Estimated by a model fitted to DFT

crystal, space group, system, method, result
C, Fd3̄m, nearest-neighbor Ga(C)–P(C) pair, surrogate HSE06, "pair binding energy ((Ga(C)–P(C))• formed from Ga(C)× + P(C)•, positive = bound) -0.65 eV"
tetragonal SrTiO₃, I4/mcm, nearest-neighbor N(O)–Nb(Ti) pair, estimated HSE06, "pair binding energy ((N(O)–Nb(Ti))••• formed from N(O)•• + Nb(Ti)•, positive = bound) -0.12 eV"
wurtzite BeO, -, nearest-neighbor Sc(Be)–Coᵢ pair, ML-predicted HSE06, "pair binding energy ((Sc(Be)–Coᵢ)× formed from Sc(Be)• + Coᵢ′, positive = bound) 2.5 eV"
zinc-blende GaSb, F-43m, Ga on Sb's site next to Sn on Ga's site, surrogate HSE06, "pair binding energy ((Ga(Sb)–Sn(Ga))′ formed from Ga(Sb)′′ + Sn(Ga)•, positive = bound) 0.86 eV"